{"compound": "InAl2Sb3", "space_group": "Cc", "system": "Zr on In's site", "method": "ML-r2SCAN+rVV10 with HSE06 band edges", "remark": "further charges may be stable", "charge-state transition level (+/0) referenced to the VBM [eV]": 0.58}
{"compound": "rhombohedral CrFeS3", "space_group": "#161", "system": "S_i defect", "method": "ML-HSE06", "remark": "further charges may be stable", "charge-state transition level (+/0) referenced to the VBM [eV]": 0.56}
{"compound": "cubic diamond (C)", "system": "Cu_i defect", "method": "ML-HSE06", "remark": "further charges may be stable", "charge-state transition level (+/0) referenced to the VBM [eV]": 3.49}
{"compound": "monoclinic Cd3As2O8", "space_group": "#14", "system": "S_As defect", "method": "ML-r2SCAN with HSE06 band edges", "remark": "further charges may be stable", "charge-state transition level (+/0) referenced to the VBM [eV]": 3.55}
{"compound": "AsNbO4", "space_group": "Cmcm", "system": "Si on As's site", "method": "ML-HSE06", "remark": "further charges may be stable", "charge-state transition level (+/0) referenced to the VBM [eV]": 2.65}
{"compound": "monoclinic NbAlO4", "space_group": "#12", "system": "Nb_i defect", "method": "ML-r2SCAN with HSE06 band edges", "remark": "further charges may be stable", "charge-state transition level (+/0) referenced to the VBM [eV]": 4.17}
{"compound": "cubic Y2C3O9", "space_group": "#199", "system": "Li_i defect", "method": "ML-HSE06", "remark": "further charges may be stable", "charge-state transition level (+/0) referenced to the VBM [eV]": 6.14}
{"compound": "tetragonal MgGeP2", "space_group": "#122", "system": "Ge_P defect", "method": "ML-HSE06", "remark": "further charges may be stable", "charge-state transition level (+/0) referenced to the VBM [eV]": 0.34}
{"compound": "cubic As", "space_group": "#227", "system": "H_i defect", "method": "ML-r2SCAN with HSE06 band edges", "remark": "further charges may be stable", "charge-state transition level (+/0) referenced to the VBM [eV]": 0.54}
{"compound": "monoclinic HfAs2O5", "space_group": "#15", "system": "H_i defect", "method": "ML-DD-RSH-CAM", "remark": "further charges may be stable", "charge-state transition level (+/0) referenced to the VBM [eV]": 3.79}
{"compound": "rhombohedral Bi6SeO12", "space_group": "#148", "system": "Ge_Bi defect", "method": "ML-r2SCAN with HSE06 band edges", "remark": "further charges may be stable", "charge-state transition level (+/0) referenced to the VBM [eV]": 2.00}
{"compound": "monoclinic Al2GaN3", "space_group": "#8", "system": "C_N defect", "method": "ML-HSE06", "remark": "further charges may be stable", "charge-state transition level (+/0) referenced to the VBM [eV]": 0.57}
{"compound": "Ca3V2O8", "space_group": "R-3m", "system": "Ta on V's site", "method": "ML-HSE06", "remark": "further charges may be stable", "charge-state transition level (+/0) referenced to the VBM [eV]": 0.74}
{"compound": "triclinic NbSe2Cl2", "space_group": "#2", "system": "V_Cl defect", "method": "ML-HSE06", "remark": "further charges may be stable", "charge-state transition level (+/0) referenced to the VBM [eV]": 0.85}
{"compound": "cubic Sr2NF", "space_group": "#227", "system": "C_N defect", "method": "ML-r2SCAN with HSE06 band edges", "remark": "further charges may be stable", "charge-state transition level (+/0) referenced to the VBM [eV]": 1.09}
{"compound": "Sr2GaAlSe5", "space_group": "Cmc21", "system": "C on Se's site", "method": "ML-r2SCAN+rVV10 with HSE06 band edges", "remark": "further charges may be stable", "charge-state transition level (+/0) referenced to the VBM [eV]": 1.05}
{"compound": "tetragonal Au2SrO4", "space_group": "#88", "system": "Au_i defect", "method": "ML-HSE06", "remark": "further charges may be stable", "charge-state transition level (+/0) referenced to the VBM [eV]": 2.52}
{"compound": "tetragonal SiS2", "space_group": "#122", "system": "Al_Si defect", "method": "ML-r2SCAN with HSE06 band edges", "remark": "further charges may be stable", "charge-state transition level (+/0) referenced to the VBM [eV]": 0.44}
{"compound": "Ba2DyTaO6", "space_group": "P21/c", "system": "O vacancy", "method": "ML-r2SCAN with HSE06 band edges", "remark": "further charges may be stable; 4f levels left out", "charge-state transition level (+/0) referenced to the VBM [eV]": 4.36}
{"compound": "tetragonal BeGeN2", "space_group": "#122", "system": "Ca_Ge defect", "method": "ML-DD-RSH-CAM", "remark": "further charges may be stable", "charge-state transition level (+/0) referenced to the VBM [eV]": 1.12}
{"compound": "CdGeAs2", "space_group": "I-42d", "system": "In on Cd's site", "method": "ML-HSE06", "remark": "further charges may be stable", "charge-state transition level (+/0) referenced to the VBM [eV]": 0.51}
{"compound": "LiBe2BO4", "space_group": "I-4", "system": "interstitial O", "method": "ML-r2SCAN with HSE06 band edges", "remark": "further charges may be stable", "charge-state transition level (+/0) referenced to the VBM [eV]": 1.47}
{"compound": "monoclinic In2Se3", "space_group": "#9", "system": "F_Se defect", "method": "ML-HSE06", "remark": "further charges may be stable", "charge-state transition level (+/0) referenced to the VBM [eV]": 1.34}
{"compound": "monoclinic WRb2Cs2S5", "space_group": "#14", "system": "Cs_i defect", "method": "ML-HSE06", "remark": "further charges may be stable", "charge-state transition level (+/0) referenced to the VBM [eV]": 1.70}